Machine-learning estimates, not calculations

CaF2 (Fm-3m), K migration by the interstitial mechanism, fluorite-type, charge +1 by surrogate r2SCAN -> migration barrier 1.84 eV
GaAs, defect pair of a silicon dopant on an arsenic site and the carbon interstitial by ML-HSE06 -> binding energy Eb for Si_As⁻¹ + C_i⁺² -> (Si_As-C_i)⁺¹ (> 0 is attractive) 1.5 eV
SiC (P63mc), Cl migration by the vacancy mechanism, 4H, on Si's site, paired with a vacancy of Si, charge -1 by ML-r2SCAN -> migration barrier 4.79 eV
AlN, defect pair of a gallium dopant on an aluminum site and a molybdenum dopant on an aluminum site by ML-estimated HSE06 (remark: shallow levels aren't counted) -> (+3/+2) thermodynamic transition level above the valence band edge 0.97 eV
Si2N2O (Cmc2_1, orthorhombic), defect pair of a carbon dopant on a nitrogen site and a lanthanum dopant on a silicon site by estimated HSE06 (remark: shallow levels aren't counted) -> (-1/-2) thermodynamic transition level above the valence band edge 3.88 eV
HfO2 (Pca21), Re on Hf's site next to interstitial O by estimated HSE06 -> binding energy Eb for Re_Hf⁻¹ + O_i⁻² -> (Re_Hf-O_i)⁻³ (> 0 is attractive) 0 eV
ZnSe, interstitial antimony (Sb_i) diffusion, q=-1 by ML-r2SCAN -> migration barrier 0.73 eV
GaN, defect pair of a barium dopant on a gallium site and a germanium dopant on a gallium site by estimated HSE06 (remark: shallow levels aren't counted) -> (+1/0) thermodynamic transition level above the valence band edge 0.71 eV